Estimates, from a fitted model

For each compound: ML-estimated energy gap [eV]; ML-estimated melting point T_m [K]; ML-estimated enthalpy of formation [eV/atom]; ML-estimated ε_0; ML-estimated thermal conductivity [W/mK]
C3.2B0.8H6S4 is 2.8 444 -0.09 4.56 2.04
Cs2KHoBr6 is 5.4 1099 -2.19 7.0 0.55
SnZr0.27Ti0.73Se3 is 0.68 1122 -0.94 55 0.76
Ge0.7TePb0.3 is 0.51 811 -0.27 74 0.86
Ge0.15Pb0.85Se is 0.26 1163 -0.46 203 0.89
RuAs0.95Sb0.05S is 1.1 1552 -0.54 24.5 11.7
Na0.08K0.92AsSe2 is 1.9 720 -0.66 12.4 0.82
KTbZnTe3 is 1.7 1327 -1.22 12.6 0.96
La12O6I17 is 2.1 1298 -2.37 10.1 1.30
Cs2ZrGeO5 is 5.2 1651 -2.64 10.8 1.63
Cu2GeO2 is 1.9 1121 -0.96 10.1 3.33
Co4Ge3S9Cl2 [P63] is 1.9 1079 -0.62 8.6 2.21
Cu2.07Zn1.06Ge0.86Si0.08Sn0.02Te4 is 0.8 985 -0.25 14.0 2.83
Li3NdAs2 is 0.9 1593 -1.10 21.7 2.88
SiSe0.4S1.6 is 3.0 943 -0.81 5.4 4.88
BaNaDySe3 is 2.8 1600 -2.03 12.8 1.40
Cs2CdBr2Cl2 is 4.3 759 -1.86 7.2 0.57
CsPbBr2.5Cl0.5 is 2.5 799 -1.46 24.5 0.282
BeAl1.8Sc0.2O4 is 7.7 2029 -3.41 9.4 12.6
Gd4Zr(SeO)4 is 1.3 2025 -2.96 23.3 1.56
CaLa2B10N19 [C2] is 4.2 1192 -0.96 7.7 5.5
Bi2Te2.9Se0.1 is 0.19 853 -0.16 126 1.24
FeInSe2 is 0.9 1134 -0.49 14.8 2.10
Cs0.96Na0.04SbF6 is 6.8 650 -2.72 4.78 1.51